ML estimates for possibly hypothetical materials.

With ML-HSE06+SOC, we obtain for the AlAs0.5625P0.4375/In0.125Ga0.875As0.75P0.25 interface grown on InP(110) (remark: this method failed a lab check) a conduction-band edge of In0.125Ga0.875As0.75P0.25 above that of AlAs0.5625P0.4375 of -0.4 eV.
With ML-r2SCAN meta-GGA, we obtain for a (101)-oriented surface of SrGaSi3 (I4mm, No. 107) a γ_surf of 0.7 J m⁻².
Calculations on CuZnIn (Imma, No. 74) with ML-r2SCAN+rVV10 yield a Drude plasma energy ħΩ_p of 7.0 eV.
With ML-r2SCAN+rVV10, we obtain for SnCd2Te3 (Pmn2_1, No. 31) a shear elastic modulus of 12 GPa.